Values estimated by a neural network for possibly hypothetical materials:

- Ti2Cr3Si(10-17) slab in R-3m: ML-r2SCAN vacuum work function 3.86 eV
- RhIr5In6 in Cmmm: ML-r2SCAN predicted band gap 0.00 eV